Estimates for ideal, clean interfaces

Q: What does ML-r2SCAN+rVV10 give for Fm-3m Pd(110) on I41/a HfGeO4(001) (remark: this method failed a lab check: work of separation)?
A: The separation work is 1.08 J m⁻².

Task: estimate the ML-r2SCAN+rVV10 result for FeNi3 (110) on ScNi2 (100).
Answer: separation work 4.35 J m⁻²

Q: What does ML-r2SCAN+rVV10 give for C2 Ni5Ge3(100) on Fm-3m Cu(110)?
A: The separation work is 3.27 J m⁻².

Q: What does ML-r2SCAN+rVV10 give for I4/mmm WSi2(001) on Fm-3m Ag(111)?
A: The separation work is 2.25 J m⁻².

Task: estimate the ML-r2SCAN+rVV10 result for Im-3m K(100) on Fd-3m NdMg2(100).
Answer: separation work 0.68 J m⁻²

Q: What does ML-r2SCAN+rVV10 give for Hf-terminated SrHfO3 (010) with a Cd (0001) overlayer (remark: this method failed a lab check: a work of adhesion's change between two substrates)?
A: The ideal work of separation (W_sep) is 0.68 J m⁻².

Task: estimate the ML-r2SCAN+rVV10 result for CaMg2N2 (10-11) on triclinic HfZrO4 (101) [baddeleyite (-101)].
Answer: separation work 1.72 J m⁻²

Q: What does ML-r2SCAN+rVV10 give for FePt (001) on Zr9S2 (001)?
A: The separation work is 4.53 J m⁻².

Task: estimate the ML-r2SCAN+rVV10 result for δ-NbN (100) on Yb3Si5 (10-11).
Answer: separation work 1.41 J m⁻²

Q: What does ML-r2SCAN+rVV10 give for FePt (001) on PrAlO3 (01-12) (remark: this method failed a lab check: work of separation)?
A: The separation work is 2.11 J m⁻².

Task: estimate the ML-r2SCAN+rVV10 result for NbB2 (10-11) on ZnTiO3 (0001) (remark: this method failed a lab check: work of separation).
Answer: separation work 1.15 J m⁻²

Q: What does ML-r2SCAN+rVV10 give for HoHg (111) on Pd (100)?
A: The separation work is 4.03 J m⁻².

Task: estimate the ML-r2SCAN+rVV10 result for Li3PO4 (110) with a Pt (111) overlayer (remark: this method failed a lab check: a work of adhesion's change between two substrates).
Answer: ideal work of separation (W_sep) 0.69 J m⁻²

Q: What does ML-r2SCAN+rVV10 give for Na (100) on SrHfO3 (010) (remark: this method failed a lab check: work of separation)?
A: The separation work is 0.96 J m⁻².

Q: What does ML-r2SCAN+rVV10 give for InSe (0001) (P-6m2) on BiInO3 (010)?
A: The separation work is 0.31 J m⁻².

Q: What does ML-r2SCAN+rVV10 give for NaTmS2 (10-14) on La2TiO5 (100)?
A: The separation work is 1.07 J m⁻².

Q: What does ML-r2SCAN+rVV10 give for I41/a CaZnF4(001) on I4/mcm Ba3SiO5(001)?
A: The separation work is 0.95 J m⁻².

Q: What does ML-r2SCAN+rVV10 give for MoP2 (010) on ScSi (001)?
A: The separation work is 1.95 J m⁻².

Q: What does ML-r2SCAN+rVV10 give for Ta (110) on LaOF (100) (remark: this method failed a lab check: work of separation)?
A: The separation work is 1.38 J m⁻².

Q: What does ML-r2SCAN+rVV10 give for Cs (110) on rhombohedral LaAlO3 (11-20) (remark: this method failed a lab check: work of separation)?
A: The separation work is 0.48 J m⁻².

Task: estimate the ML-r2SCAN+rVV10 result for YRh2 (111) on SrMg2Sb2 (0001) (remark: this method failed a lab check: work of separation).
Answer: separation work 2.3 J m⁻²

Q: What does ML-r2SCAN+rVV10 give for W2B (001) on AuSn (10-10)?
A: The separation work is 3.14 J m⁻².

Q: What does ML-r2SCAN+rVV10 give for TaN-terminated Ta2N (−12−11) with a Tl (0001) overlayer (remark: this method has passed no lab check, and failed one on pairs that react)?
A: The ideal work of separation (W_sep) is 1.67 J m⁻².

Task: estimate the ML-r2SCAN+rVV10 result for R-3m BaTiF6(10-10) on Fm-3m LuN(100).
Answer: separation work 0.8 J m⁻²

Q: What does ML-r2SCAN+rVV10 give for TaRu (110) on TaGe2 (0001)?
A: The separation work is 4.08 J m⁻².

Task: estimate the ML-r2SCAN+rVV10 result for VIr3 (100) on Cu3NbS4 (100) (remark: this method failed a lab check: work of separation).
Answer: separation work 2.45 J m⁻²

Q: What does ML-r2SCAN+rVV10 give for Ti5Al2C3 (0001) on LaN (100) (remark: this method failed a lab check: work of separation)?
A: The separation work is 2.38 J m⁻².

Q: What does ML-r2SCAN+rVV10 give for BeSiN2 (100) on Rb2HgO2 (110)?
A: The separation work is 1.43 J m⁻².

Task: estimate the ML-r2SCAN+rVV10 result for P-6m2 WN(10-10) on Amm2 BaTiO3(100) (remark: this method failed a lab check: work of separation).
Answer: separation work 1.52 J m⁻²

Task: estimate the ML-r2SCAN+rVV10 result for Ni (100) on Mg2Sn (110) (remark: this method failed a lab check: work of separation).
Answer: separation work 2.53 J m⁻²

Task: estimate the ML-r2SCAN+rVV10 result for CaSe (100) on CaPtO3 (010).
Answer: separation work 1.54 J m⁻²

Task: estimate the ML-r2SCAN+rVV10 result for PtSe2 (0001) on Mo3Ge (100).
Answer: separation work 2.05 J m⁻²